Machine-learning estimates, not calculations

At the ML-estimated r2SCAN level, the +3 state of mobile interstitial Re in SnO2 in P42/mnm (rutile) shows a migration barrier of 1.5 eV.
At the estimated HSE level, vanadium migration by the interstitial mechanism in SiC in P63mc (4H, charge +3) shows a migration barrier of 2.52 eV.
According to surrogate HSE06, vacancy-mediated iron diffusion in BeO in P63mc (wurtzite, on Be's site, paired with a vacancy of Be, charge -2) has a long-range migration barrier of 2.05 eV.
At the ML-r2SCAN level, Fe in interstitial configuration carrying total charge 0 in InGaAs2 in P-4m2 (ordered zinc-blende) shows a migration enthalpy of 0.31 eV.
At the estimated HSE06 level, the -1 state of the interstitial I atom in ZnTe in F-43m (zinc-blende) shows a migration enthalpy of 0.88 eV.
According to ML-predicted r2SCAN, Sb(i) carrying total charge +1 in YOF (rhombohedral) has a migration barrier of 1.42 eV.
At the ML-estimated r2SCAN level, Pd atom at an interstitial site in the +1 charge state in zinc-blende GaSb shows a migration energy of 0.32 eV.
According to surrogate r2SCAN, interstitially diffusing Al in charge state +1 in zinc-blende ZnS has a diffusion barrier of 1.05 eV.